Estimates, from a fitted model

# ML-estimated Debye temperature [K]
Sr3ZnAs2O9 = 381
Ho1 In1 Te1 = 191
N3AlC2 = 640
BaSb2Pt = 209
Tm0.91Eu0.09In2 = 208
Al2 Cu1 Tb1 = 390
Ca1 Cu2 P2 = 357
Ca0.3Eu0.7Ni2As2 = 251
Sc2MoNiO6 = 510
Ir4 Sm5 = 180
Te1 Ti1 Zr1 = 287
Co6 Pd4 Sc5 = 318
C3 Gd2 In3 W4 (C2/c, #15) = 279
C8Cl = 543
Ge2 Nd1 Ni1 = 338
La1 Mg1 O1 P1 = 405
Mg2.4Cd0.6Sb1.4925Bi0.4975Te0.01 = 194
Mg2 Pd3 = 302
Fe1 In2 Pd1 = 232
Ni4.6Rh0.4B2 = 465
Rh1.08Si0.01Ge0.99 (P213) = 357
Ba2 Cu4 F21 Fe3 = 319
Cu1 Ni6 S6 (C2/m, #12) = 362
B9H10O2 = 336
Cd2Ge = 231
As2 Co1 O2 Sr2 Zn2 = 252
Cu1 Ni4 Ta1 = 417
B1 Na2 Pt3 = 243
Ba0.92Ni4Sb8.3Sn3.7 = 264
Ca2 O6 Ti1 V1 = 613
Fe0.46Mn0.54Pt = 308
Ag6 Ga1 Ge1 Rb1 S7 = 194